Machine-learning estimates (not first-principles results)

Q: What does ML-r2SCAN+rVV10 with HSE06 band edges give for TiC(100) on CaTe(100) (remark: this method failed a lab check)?
A: The electron barrier is 1.60 eV.

Task: estimate the ML-DFT (r2SCAN) result for the (116) MnNiIrGa surface (I-4m2).
Answer: work function 4.60 eV

Q: What does ML-HSE06+SOC give for the AlGaP (75% Al)–CdSe heterointerface, pseudomorphic on InP(001) (remark: this method failed a lab check)?
A: The hole barrier from the first layer into the second is 0.27 eV.

Q: What does ML-r2SCAN+rVV10 give for Ba2SrTe3 (P-3m1) (300 K)?
A: The isotopically pure lattice thermal conductivity is 5.8 W/(m K).

Q: What does ML-DFT (r2SCAN) give for SrNiCu2As4 (R-3m)?
A: The estimated band gap is 0.00 eV.

Task: estimate the ML model of a dielectric-dependent hybrid+SOC result for the KTa0.75Nb0.25O3–SrSnO3 heterointerface, pseudomorphic on KTaO3(001) (remark: this method failed a lab check).
Answer: electron barrier from the first layer into the second 0.54 eV

Q: What does ML-r2SCAN+rVV10 with HSE06 band edges give for R-3m BaTiF6(01-12) on P42/mnm MnF2(100)?
A: The valence offset (film less substrate) is -3.23 eV.

Task: estimate the ML-DFT (r2SCAN) result for Li2MgCo2Si (P6_3/mmc).
Answer: plasma frequency 3.09 eV

Q: What does ML-DFT (r2SCAN) give for K2Am3O6 (C2/m)?
A: The formation energy is -2.74 eV per atom.

Task: estimate the ML-r2SCAN+rVV10 result for CuPd(110) on Mo2C(101) (ζ-Fe2N structure) (remark: this method failed a lab check).
Answer: work of separation 3.56 J/m²

Task: estimate the ML-r2SCAN with hybrid band edges result for amorphous Al0.8Si0.2O1.6 on Ga2AsSb (remark: a learned potential made the glass; this method failed a lab check).
Answer: electron barrier 3.01 eV

Q: What does ML-r2SCAN+rVV10 give for K3Nd4AlTe8 (R-3m)?
A: The formation energy is -1.49 eV per atom.